Machine-learning estimates for real and hypothetical materials (not calculations):

Q: What does ML-r²SCAN give for amorphous Si28.8B13.6O16.7N40.9 (remark: a learned potential made the glass)?
A: The ε_s is 6.50.

Q: What does ML-r2SCAN+U give for Ba3Mo2O8(TeO3) (space group C2/m, #12)?
A: The bulk modulus B is 56 GPa.

Q: What does ML-r²SCAN give for Sc7CuIrRu5(010) surface (space group P-1, #2)?
A: The E_surf is 1.96 J/m^2.

Task: estimate the ML-r2SCAN with HSE06 band edges result for β-Ga2O3(100) contacted by Y3Si5 (remark: this method failed a lab check).
Answer: barrier height Φ_Bn 0.05 eV

Task: estimate the ML-r²SCAN result for the (110) surface of SrCdSiSe4 (space group Ama2).
Answer: valence band maximum below the vacuum level 6.15 eV

Q: What does ML-r2SCAN+rVV10 with HSE06 band edges give for perovskite YCrO3(001) on a cubic GaP(110) substrate?
A: The valence band step from GaP to YCrO3 is -1.71 eV.

Q: What does ML-HSE06+SOC give for the In0.1875Al0.1875Ga0.625As/In0.1875Al0.8125As0.625P0.375 heterojunction on GaAs(001) (remark: this method failed a lab check)?
A: The valence band step from In0.1875Al0.8125As0.625P0.375 to In0.1875Al0.1875Ga0.625As is 0.56 eV.

Q: What does ML-r2SCAN+rVV10 with HSE06 band edges give for a barium substitutional on cesium in CsAgO (space group I4/mmm, #139) (at the allowed chemical potentials that minimize its formation energy) (remark: further charges may be stable)?
A: The formation energy with the Fermi level at midgap is 0.88 eV.

Q: What does ML-r²SCAN give for crystalline AgIr on an Al2O3 substrate, with 7 O/nm² at the interface (remark: a learned potential made the glass; this method failed a lab check)?
A: The effective work function is 6.25 eV.

Q: What does ML-r²SCAN give for Al12Fe7Cu12Ru7 (space group Cmc21, #36)?
A: The ħω_p is 2.26 eV.

Task: estimate the ML-r²SCAN result for a neutral As vacancy in GaAsO2 (space group P63/mmc) (As-rich).
Answer: E_f 0.40 eV

Task: estimate the ML-r²SCAN result for Mg8Ca3 (space group C2/m, #12).
Answer: shear elastic modulus 17.3 GPa

Q: What does ML-r2SCAN+rVV10 with HSE06 band edges give for λ-LaBO3(101) on a monoclinic Bi2Se3O10(100) substrate, coincidence cell 3?
A: The valence band step from Bi2Se3O10 to LaBO3 is 0.86 eV.

Q: What does ML-r2SCAN+rVV10 give for α-In2Se3 monolayer (octahedral In down) on a Ti3C2Cl2 electrode?
A: The energy per unit area to separate the interface into unrelaxed slabs is 0.25 J/m^2.

Q: What does ML-HSE give for a beryllium interstitial in MgBe2S3 (space group Fdd2, #43) (remark: further charges may be stable)?
A: The (0/-1) level relative to the valence band maximum is 3.89 eV.

Q: What does ML-r2SCAN+rVV10 give for K3CdWS5 (space group P21/c)?
A: The estimated VBM–CBM gap is 0.57 eV.

Task: estimate the ML-r²SCAN result for Er2C2O7(11-1) surface (space group C2/m, #12) (from the bulk band edges) (remark: 4f levels left out).
Answer: valence band maximum below the vacuum level 7.38 eV

Task: estimate the ML-r2SCAN+rVV10 result for amorphous Ir67Mg21Al12 oxide (remark: a learned potential made the glass).
Answer: density (d) 7.49 g/cm^3

Task: estimate the ML-PBEsol+SOC result for Ti2CTe2 (space group P-3m1, #164).
Answer: intrinsic resistivity at 300 K 36.6 μΩ·cm

Task: estimate the ML-r²SCAN result for Na3Np8InS22 (space group I4/m, #87).
Answer: conduction-band effective mass 8.6 m_0

Task: estimate the ML-RPBE result for YAs(10-10) surface (space group P63/mmc, #194).
Answer: DFT (RPBE) adsorption energy for H* 0.18 eV

Q: What does ML-r²SCAN give for 3C-SiC(100) contacted by Ti3Cu4?
A: The interface energy is 1.06 J/m^2.

Q: What does ML-r2SCAN+rVV10 with HSE06 band edges give for 4H-CdBr2(0001) [4H polytype] on an orthorhombic Ca2SnO4(010) substrate?
A: The valence band step from Ca2SnO4 to CdBr2 is -1.36 eV.

Q: What does ML-r²SCAN give for Mn18Fe6Co(110) surface (space group Fm-3m, #225)?
A: The E_ad of N using r²SCAN is -1.71 eV.

Task: estimate the ML-r2SCAN+rVV10 with HSE06 band edges result for P4/nmm ThOTe(001) on F-43m ZnTe(110).
Answer: valence band step from ZnTe to ThOTe -0.17 eV

Task: estimate the ML-r2SCAN+rVV10 result for SnSe monolayer on a RuAl(110) electrode.
Answer: energy per unit area to separate the interface into unrelaxed slabs 2.73 J/m^2

Q: What does ML-r2SCAN+U give for MnW4O8 (space group Pm)?
A: The bulk modulus B is 178 GPa.

Q: What does ML-r²SCAN give for amorphous Si73Ti27 oxide (remark: a learned potential made the glass)?
A: The energy of formation per atom is -2.94 eV per atom.

Q: What does ML-HSE give for an indium substitutional on cadmium in CdMnSi2P4 (space group I-4, #82) (remark: further charges may be stable)?
A: The (+1/0) level relative to the valence band maximum is 1.94 eV.

Q: What does ML-r²SCAN give for ZnAl2SnP4 (space group P-1, #2)?
A: The conduction-band effective mass is 0.43 m_0.

Q: What does ML-r2SCAN+rVV10 with HSE06 band edges give for a phosphorus-on-cesium antisite defect in Cs3TaP8 (space group I4/mcm, #140) (remark: further charges may be stable)?
A: The (+1/0) level relative to the valence band maximum is 0.40 eV.

Task: estimate the ML-r2SCAN+rVV10 result for cubic LaP(100) covered by rhombohedral CuGaO2(01-12) (remark: this method failed a lab check).
Answer: ideal work of separation 0.91 J/m^2